# Properties predicted by machine learning (not first-principles results)

When a barium hydride iodide (001)/Mo5Ge3(101) stack is calculated with ML-r²SCAN+rVV10 (remark: this method failed a lab check), the ideal work of separation (W_sep) is 0.8 J/m2.
When a zinc fluoride (100)/gold(I) iodide (001) stack is calculated with ML-r²SCAN+rVV10 (remark: this method failed a lab check), the ideal work of separation (W_sep) is 0.2 J/m2.
We ran ML-r²SCAN+rVV10 on Pm-3n Nb3Au(111) on Aem2 Ta3S2(010) (remark: this method failed a lab check) and found that its ideal work of separation (W_sep) is 2.1 J/m2.
When a cesium fluoride (110)/Sr3BiN(110) stack is calculated with ML-r²SCAN+rVV10 (remark: this method failed a lab check), the ideal work of separation (W_sep) is 0.7 J/m2.
We ran ML-r²SCAN+rVV10 on a rhombohedral gallium oxide (01-12)/Cu2HgSiTe4(001) stack (remark: this method failed a lab check) and found that its ideal work of separation (W_sep) is 0.6 J/m2.
When Pna21 LiB3O5(100) on I4/mcm Ta2B(211) is calculated with ML-r²SCAN+rVV10 (remark: this method failed a lab check), the ideal work of separation (W_sep) is 1.7 J/m2.
When Cmce Bi2TeO6(010) on Pm-3m CoAl(100) is calculated with ML-r²SCAN+rVV10 (remark: this method failed a lab check), the ideal work of separation (W_sep) is 3.8 J/m2.
When an iron(II,III) oxide (100)/magnesium sulfide (100) stack is calculated with ML-r²SCAN+rVV10 (remark: this method failed a lab check), the ideal work of separation (W_sep) is 1.0 J/m2.
When a manganese dioxide (110)/cesium(100) stack, coincidence cell 4 is calculated with ML-r²SCAN+rVV10 (remark: this method failed a lab check), the ideal work of separation (W_sep) is 2.1 J/m2.
We ran ML-r²SCAN+rVV10 on a nickel disilicide (110)/lanthanum gallate (110) stack (remark: this method failed a lab check) and found that its ideal work of separation (W_sep) is 1.3 J/m2.
When P63mc ZnS(10-10) [4H polytype] on I-42m Ag2ZnSnS4(001) is calculated with ML-r²SCAN+rVV10 (remark: this method failed a lab check), the ideal work of separation (W_sep) is 0.6 J/m2.
We ran ML-r²SCAN+rVV10 on a tantalum nitride (10-11) [P-62m]/rhodium(111) stack (remark: this method failed a lab check) and found that its ideal work of separation (W_sep) is 4.0 J/m2.
When a selenium(10-10)/hexagonal gallium nitride (0001)A stack, coincidence cell 3 is calculated with ML-r²SCAN+rVV10 (remark: this method failed a lab check), the ideal work of separation (W_sep) is 1.5 J/m2.
We ran ML-r²SCAN+rVV10 on a titanium dioxide (101) [I41/amd]/dicalcium stannide (001) stack (remark: this method failed a lab check) and found that its ideal work of separation (W_sep) is 1.5 J/m2.
When Pm-3m BaZrO3(100) on P63mc ZnO(10-10) is calculated with ML-r²SCAN+rVV10 (remark: this method failed a lab check), the ideal work of separation (W_sep) is 1.7 J/m2.
We ran ML-r²SCAN+rVV10 on a zirconium diboride (10-11)/silicon disulfide (010) stack (remark: this method failed a lab check) and found that its ideal work of separation (W_sep) is 0.6 J/m2.
We ran ML-r²SCAN+rVV10 on a ruthenium(0001)/lead chloride (001) stack (remark: this method failed a lab check) and found that its ideal work of separation (W_sep) is 0.9 J/m2.
When a zinc aluminate (100)/hexagonal molybdenum ditelluride (0001) stack is calculated with ML-r²SCAN+rVV10 (remark: this method failed a lab check), the ideal work of separation (W_sep) is 0.4 J/m2.
When a SrZn2As2(0001)/molybdenum trioxide (100) stack is calculated with ML-r²SCAN+rVV10 (remark: this method failed a lab check), the ideal work of separation (W_sep) is 0.5 J/m2.
When P4/mmm MnAl(201) on I4/mcm SrS2(100) is calculated with ML-r²SCAN+rVV10 (remark: this method failed a lab check), the ideal work of separation (W_sep) is 1.8 J/m2.
When a nickel carbide (11-23)/KLaO2(10-14) stack is calculated with ML-r²SCAN+rVV10 (remark: this method failed a lab check), the ideal work of separation (W_sep) is 1.3 J/m2.
When a palladium(100)/LuMg(100) stack is calculated with ML-r²SCAN+rVV10 (remark: this method failed a lab check), the ideal work of separation (W_sep) is 4.9 J/m2.
We ran ML-r²SCAN+rVV10 on a barium orthoplumbate (112)/germanium monosulfide (100) stack (remark: this method failed a lab check) and found that its ideal work of separation (W_sep) is 1.0 J/m2.
When a copper indium oxide (11-20)/rubidium azide (112) stack is calculated with ML-r²SCAN+rVV10 (remark: this method failed a lab check), the ideal work of separation (W_sep) is 0.8 J/m2.
When a lithium chloride (100)/hexagonal zinc sulfide (0001)A [4H polytype] stack is calculated with ML-r²SCAN+rVV10 (remark: this method failed a lab check), the ideal work of separation (W_sep) is 0.3 J/m2.
When a cadmium cyanamide (11-20)/zirconium triselenide (001) stack is calculated with ML-r²SCAN+rVV10 (remark: this method failed a lab check), the ideal work of separation (W_sep) is 0.4 J/m2.
When a calcium fluoride (111)/Te3SeO8(001) stack is calculated with ML-r²SCAN+rVV10 (remark: this method failed a lab check), the ideal work of separation (W_sep) is 0.3 J/m2.
When I4/mmm Ca4As2O(001) on P63/mmc V2GaC(0001), fit 2 is calculated with ML-r²SCAN+rVV10 (remark: this method failed a lab check), the ideal work of separation (W_sep) is 1.9 J/m2.
When a scandium trialuminide (100)/gallium arsenide (111)A stack, coincidence cell 2 is calculated with ML-r²SCAN+rVV10 (remark: this method failed a lab check), the ideal work of separation (W_sep) is 1.7 J/m2.
When an orthorhombic calcium stannate (010)/Bi2TeO5(100) stack is calculated with ML-r²SCAN+rVV10 (remark: this method failed a lab check), the ideal work of separation (W_sep) is 1.3 J/m2.
When Fm-3m HfN(100) on Pm-3n Mo3Si(100) is calculated with ML-r²SCAN+rVV10 (remark: this method failed a lab check), the ideal work of separation (W_sep) is 3.2 J/m2.
We ran ML-r²SCAN+rVV10 on Im-3m Li(100) on Cmc21 BaZnF4(010) (remark: this method failed a lab check) and found that its ideal work of separation (W_sep) is 0.6 J/m2.